1. FeCo₁₂Cu₃Ni₁₂Pt (#123): ML-r2SCAN meta-GGA magnetisation μ_0M 1.257 T
2. MgNiMnO(VO₄)₂ (#62): ML-r2SCAN+U magnetisation μ_0M 0.045 T